Neural-network predictions for real and hypothetical materials (not simulated directly):

crystal; theory; remark; work of separation [J/m²]
K(110) on NaCl(001) (rock salt structure); ML-r2SCAN+rVV10; this method failed a lab check; 0.19
Ag(111) on top of InTaO₄(−111) (wolframite structure); ML-r2SCAN+rVV10; this method failed a lab check; 0.85
Zn(0001) on WO3(−101) (monoclinic tungsten trioxide structure); ML-r2SCAN+rVV10; this method failed a lab check; 0.50
Fe(110) on top of TeO₂(101) (paratellurite structure); ML-r2SCAN+rVV10; this method failed a lab check; 2.05
Al3Sc(111) on CaTiO3(001) (orthorhombic perovskite structure); ML-r2SCAN+rVV10; this method failed a lab check; 1.37
Cd(0001) on top of La₂SiO₅(100) (X1 oxyorthosilicate structure); ML-r2SCAN+rVV10; this method failed a lab check; 0.71
Cu(001) on top of TiSi₂(010) (C54 structure); ML-r2SCAN+rVV10; this method failed a lab check; 3.13
Au(001) on V-ended V2AlC(0001) (211 MAX structure); ML-r2SCAN+rVV10; this method failed a lab check; 4.33
TiAl(101) on top of Pt₂Si(112) (ThH2 structure); ML-r2SCAN+rVV10; this method failed a lab check; 3.74
Ag(111) on top of Si-ended CoSi(111) (FeSi structure); ML-r2SCAN+rVV10; this method failed a lab check; 2.30
Al₃Sc(111) on top of MoSi₂(101) (molybdenum disilicide structure); ML-r2SCAN+rVV10; this method failed a lab check; 2.77
Ni(111) on KMgF3(110) (cubic perovskite structure); ML-r2SCAN+rVV10; this method failed a lab check; 0.62
Pd(111) on top of LaOCl(001) (matlockite structure); ML-r2SCAN+rVV10; this method failed a lab check; 0.70
Co(0001) on Nb-ended Nb2AlC(0001) (211 MAX structure); ML-r2SCAN+rVV10; this method failed a lab check; 5.12
NiAl(110) on BaWO4(101) (scheelite structure); ML-r2SCAN+rVV10; this method failed a lab check; 0.56
CuAu(101) on top of Si-ended V₃Si(111) (A15 structure); ML-r2SCAN+rVV10; this method failed a lab check; 3.08
Ni(111) on top of KBr(110) (rock salt structure); ML-r2SCAN+rVV10; this method failed a lab check; 0.56
Fe(110) on top of YVO₄(110) (zircon structure); ML-r2SCAN+rVV10; this method failed a lab check; 1.43
Be(0001) on top of Ti-ended Ti₅Si₃(10−11) (Mn5Si3 structure); ML-r2SCAN+rVV10; this method failed a lab check; 3.24
CuZn(110) on top of Li₂O(110) (antifluorite structure); ML-r2SCAN+rVV10; this method failed a lab check; 1.03
La(111) on B-ended AlB2(0001) (aluminium diboride structure); ML-r2SCAN+rVV10; this method failed a lab check; 3.90
TiN(001) on HfO2(001) (baddeleyite structure); ML-r2SCAN+rVV10; this method failed a lab check; 1.40
Ta(110) on LiCl(110) (rock salt structure); ML-r2SCAN+rVV10; this method failed a lab check; 0.73
Cu₃Au(111) on top of Hf-ended SrHfO₃(101) (orthorhombic perovskite structure); ML-r2SCAN+rVV10; this method failed a lab check; 1.21